Properties predicted by machine learning for possibly hypothetical materials:

Calculations on LaGe2NbO8 (I-4m2) with ML-r2SCAN yield a hole mass of 2.86 m_e.
Calculations on monoclinic Nb2O5(100) with a scheelite CaWO4(112) overlayer with ML-r2SCAN+rVV10 with HSE06 band edges yield a VBO (CaWO4 − Nb2O5) of -0.16 eV.
Calculations on PbSn4Sr2BaO12 (P-1) with ML-B3LYP (remark: without LO-TO splitting) yield a highest-frequency Γ mode without LO–TO splitting of 717 cm^-1.
Calculations on paired C-on-Ta and Ta-on-C antisites in Ta2CTe2 (P-3m1) (charge: 0) with ML-r2SCAN yield a swap energy ΔE_swap for two nearby atoms of 8.53 eV.
With ML-DD-r2SCANH with spin-orbit coupling, we obtain for barium gadolinium bismuth oxide (Ba2GdBiO6) (C2/m) an estimated band gap of 4.19 eV.
With ML-r2SCAN+rVV10 with HSE06 band edges, we obtain for a Rh(001) coating on La2SiO5(−101) a φBn of 3.17 eV.
Calculations on amorphous Zn75Al25 oxide with ML-r2SCAN (remark: a learned potential made the glass) yield a dielectric constant κ (static) of 11.0.
With ML-r2SCAN, we obtain for the (01-18) surface of SrHgO2 (R-3m) an ionization energy of 4.81 eV.
Calculations on a chlorine dopant on an oxygen site in copper scandium oxide (CuSc3O6) (R3) (in the growth environment that most promotes this defect) with ML-r2SCAN with HSE06 band edges (remark: further charges may be stable) yield a defect formation energy at mid-gap of 2.06 eV.
Calculations on trigonal CaCd2Sb2(10-11) with a rhombohedral Ni3S2(21-31) overlayer with ML-r2SCAN+rVV10 with HSE06 band edges (remark: this method failed a lab check) yield a φBn of 0.70 eV.
With ML-r2SCAN, we obtain for a (1 1 0) slab of sodium silver fluoride (NaAgF3) (P21/c) (from the bulk band edges) an ionization energy of 6.57 eV.
Calculations on strontium tin fluoride (SrSn2F9) (P3121) with ML-r2SCAN+rVV10 yield an estimated band gap of 2.11 eV.
With ML-HSE06, we obtain for La3Cd7Ge4 (C2/m) an estimated band gap of 0.00 eV.
With ML-r2SCAN+rVV10 with HSE06 band edges, we obtain for Cmcm InI(111) on P63mc AlN(11-20) a VBO (InI − AlN) of 2.20 eV.
With ML-r2SCAN+rVV10, we obtain for amorphous Al/Zn-doped SiO2 (10 cation % Al and 4 cation % Zn) (remark: a learned potential made the glass) a ΔE_form of -2.94 eV atom⁻¹.
Calculations on the (211) surface of K9BiP4S16 (Pbam) (from the bulk band edges) with ML-HSE06 yield an ionization energy of 5.28 eV.